Estimated by a model fitted to DFT

monoclinic hafnium dioxide, fluorine–lithium defect pair (F_O–Liᵢ); surrogate HSE06 (remark: shallow levels aren't counted); transition level above valence band (0/-2): 5.61 eV
3C-carborundum, aluminum–aluminum defect pair (Al_Si–Al_Si); ML-HSE06; binding energy (positive if they attract) (between neutral defects): 0.17 eV
beta-gallia [C2/m, #12], tantalum–lithium defect pair (Ta_Ga–Liᵢ); ML-estimated HSE06 (remark: shallow levels aren't counted); transition level above valence band (+2/+1): 3.38 eV